Values estimated by a neural network for real and hypothetical materials (not first-principles results):

the cubic InP (110)/rhombohedral Sr3V2O8 (0001) interface was studied in ML-r2SCAN+rVV10, where its shortest distance across the interface equals 2.27 Å. Within ML-r2SCAN, orthorhombic CrFe4S2 (Pnnm, #58) is found to have a F_vib(100 K) of 37.8 meV atom⁻¹.